These calculated values have been blurred a little, so none is exact

When F on O's site next to N on O's site in HfZrO4 (Pc) (an ordered alloy) is calculated with approximate HSE06 (remark: the host may rearrange around F_O–N_O(+6); F_O–N_O(+6) may not be converged), the (+6/+4) transition level above the valence band is 0.75 eV.